compound; symmetry; theory; hole effective mass m_p* [m_0]
Sr10Zr3Ti11Zn2O40; Cc; ML-DFT-r2SCAN; 3.5